Estimates only: a machine-learned model predicted what each named method would give, and no value below is a calculation or measurement. Some random noise has been added.

Within the ML-predicted r2SCAN+rVV10 approximation, the relaxed separation work (lower of the values for leaving the impurity on the film or on the substrate) for an interface holding 3.9e14 atoms/cm² of Zr between Co(0001) and BaO(001) (rock salt structure) (remark: this method failed a lab check: a work of adhesion's change between two substrates) takes the value 1.5 J/m2.
If ML-predicted r2SCAN is used for an interface between TaGe2 (CrSi2 type) and Si(001) containing a single H interstitial (remark: an idealized interface), the resulting interfacial dopant segregation energy is about -1.0 eV.
For one Al atom in place of a host Si atom as a nearest neighbour of an extra Au atom between lattice sites in SiGe, ordered as zinc blende (the real alloy is random), the ML-predicted HSE06 defect-pair binding energy (all species neutral, positive for attraction) is 1.3 eV.
Evaluating the segregation energy per dopant atom for GdSi2 on Si(001) with Zn on the Si sublattice at the interface (remark: an idealized interface) with ML-predicted r2SCAN gives -2.2 eV.
Within the ML-predicted r2SCAN approximation, the segregation energy (negative when the best interface site is more stable than a site inside the semiconductor) for one Ni atom in an interstitial position at the Si(001) face beneath a layer of amorphous Tb2O3 (remark: an idealized interface; a learned potential made the glass) takes the value about -0.2 eV.
What does ML-predicted r2SCAN give for the work of separation (relaxed separated slabs minus the joined interface, per unit area, with the impurity on its preferred side) of an interface holding Cr at a dose of 9.3e14 cm^-2 between W(110) and N-ended TaN(11-21) (ε-TaN structure) (remark: not checked against measurements)? 4.56 J/m2.
For substitutional Be on the Si site in the interfacial region of HfGe/Si(110) (remark: an idealized interface), the segregation energy per dopant atom expected from ML-predicted r2SCAN is about -2.18 eV.
Modelling the Y_In substitutional defect and an extra vanadium atom between lattice sites on neighbouring sites in InP (F-43m) with ML-predicted HSE06, one finds that the pair stabilization energy (energy saved by combining two neutral defects into a neutral complex) is 1.19 eV.
The ML-predicted r2SCAN prediction for the solute segregation energy (energy with the dopant at its preferred interface site less that with it in the semiconductor) of the Ni_i defect where amorphous TiO2 meets Si(001) (remark: an idealized interface; a learned potential made the glass) is about -0.8 eV.
Modelling Ag(111) on LaOBr(001) (matlockite structure) with 3.5 atoms of Mg per square nanometre trapped beneath the film (remark: not checked against measurements) with ML-predicted r2SCAN, one finds that the relaxed work of separation (cost per unit area of detaching the film, with the impurity on the more favourable face) is 0.2 J/m².
Question: For the first-neighbour pair formed by an interstitial O atom and the Au interstitial in zinc-blende GaSb (remark: all defects neutral), what is the binding energy in ML-predicted HSE06? Answer: 0.64 eV.
Entry for a layer of Pt(001) on a substrate of tetragonal zirconia-type HfO2(101) with Ti at an areal density of 2.2 nm^-2 sandwiched between them (remark: this method failed a lab check: a work of adhesion's change between two substrates): ML-predicted r2SCAN+rVV10 relaxed work of adhesion = about 2.14 J/m2.
In ML-predicted HSE06, the neutral-interstitial binding energy associated with a vacancy decorated with two Se on adjacent substitutional sites in germanium with vanadium at an interstitial site attached is 2.2 eV.
Checked the ML-predicted r2SCAN interface segregation energy (referenced to the dopant inside the semiconductor, negative if the best interface site attracts it) for the Pd3Sn (relaxed from COD 9004160)/SiGe(110) heterointerface hosting a single S interstitial (remark: an idealized interface) and got -3.4 eV.
Next is a film of In(101) on B-ended MgB2(0001) (aluminium diboride structure) with Zr impurities at 6.8e14 cm⁻² at the interface (remark: this method has passed no lab check, and failed one on pairs that react), where ML-predicted r2SCAN+rVV10 puts the relaxed work of separation (impurity left on the energetically preferred surface) at 2.6 J/m².
The ML-predicted r2SCAN+rVV10 functional places the interfacial work of separation for the Ir(001)/Pd2Si(0001) (Fe2P structure) boundary decorated with a sheet density of 1.3e15 C atoms per cm² (remark: this method has passed no lab check, and failed one on pairs that react) at 2.2 J/m².
Q: What is the ML-predicted HSE06 interstitial-to-cluster binding energy for silicon containing the S_i defect attached to a vacancy whose nearest neighbours include four Te (remark: all defects neutral)? A: 0.0 eV.
